Compound, Space group, Case, Functional, Remark, Result
SrAu2In2, Pnma, -, ML-r2SCAN, -, energy of formation -0.63 eV/atom
YMgPt₂Na₂, #38, -, ML-r2SCAN, -, predicted band gap 0.00 eV
C₁₄H₁₅BrN₂, #4, -, ML-HSE06, -, predicted band gap 4.17 eV
Zr4HgC2, P63/mmc, -, ML-r2SCAN, -, bulk modulus 132 GPa
"P63/mmc Re(0001) on Fd-3m C(111), fit 2", -, -, ML-r²SCAN+rVV10 with HSE06 band edges, this method failed a lab check, electron barrier 4.42 eV
MgTiMoO₆, #143, (011̄2)-oriented surface, ML-r2SCAN, -, surface energy 0.88 J/m2
ZnGaAlS₃Se, #35, -, ML-r²SCAN+rVV10, -, shear modulus 28.4 GPa
Al(111)/MgCN₂(112̄0), -, -, ML-r²SCAN+rVV10 with HSE06 band edges, this method failed a lab check, electron barrier 1.93 eV
Si-terminated A15-structured V₃Si(111) covered by Zn(0001), -, -, ML-r²SCAN+rVV10, this method failed a lab check, work of separation 2.65 J/m²
amorphous 78.4SiO₂·17La₂O₃·4.7GeO₂, -, -, ML-r²SCAN+rVV10, a learned potential made the glass, formation energy -3.17 eV/atom
a-Si₀.₆Mg₀.₃₆Sr₀.₀₄O₁.₃₂₈N₀.₁₈₁, -, -, an ML model of a learned potential, -, density 2.70 g/cm³
Li₈InGa₇Te₁₆, #3, (101̄)-oriented surface, ML-r2SCAN, -, ionization energy 5.53 eV
Nb₄AlC₃(0001)/Cu₂ZnGeSe₄(001), -, -, ML-r²SCAN+rVV10 with HSE06 band edges, this method failed a lab check, electron barrier 0.32 eV
a-Hf₀.₉Ho₀.₁O₁.₉₅/GaN interface, -, -, ML-r²SCAN with hybrid band edges, a learned potential made the glass; this method failed a lab check; 4f levels left out, electron barrier 1.85 eV
Tm on CdTe(001), -, -, ML-r2SCAN, -, interface energy -1.64 J/m²
Ti₆OsBi₂, #189, (0001)-oriented surface, an ML model of the study of adsorption in HSE06+D4 (starting from r²SCAN's structures), -, adsorption energy of F by HSE06+D4 -3.06 eV
VF₅, #4, -, ML-r²SCAN+rVV10, -, mean electron mass 15.1 m_e
H₃C₄N₂Cl₆O₂, #2, -, ML-r2SCAN, -, electronic permittivity by r2SCAN 2.85
CaMnF5, R3, at 300 K, ML-r²SCAN+U, -, isotopically pure lattice thermal conductivity 1.46 W/(m K)
Bi2MgNb2O9, I4/mmm, (411) surface, ML-r²SCAN+U, -, surface energy 0.85 J/m2
HfRu on β-Ga2O3(001), -, -, ML-r²SCAN with HSE06 band edges, this method failed a lab check, electron barrier -0.05 eV
K₂Ta₄O₁₁, #12, -, ML-HSE06, -, energy of formation -2.86 eV/atom
MgAl₂S₄, #166, (011̄2)-oriented surface, ML-r2SCAN, -, surface energy 0.44 J/m2
YPtIn₆, #123, -, ML-r2SCAN, -, plasma frequency 4.45 eV